Machine-learning estimates (not calculations):

When the (0001) surface of FrNaCu6S4 in R-3m is calculated with ML-r2SCAN+rVV10, the ionization potential is 3.21 eV.